{"formula": "ordered Ba0.5Sr0.5Pd2V2O8", "sg": "I-42d", "xc": "ML-r2SCAN+U", "bulk modulus [GPa]": 80}
{"formula": "Mg4GeN4", "sg": "P21/m", "xc": "ML-r2SCAN", "estimated band gap [eV]": 2.05}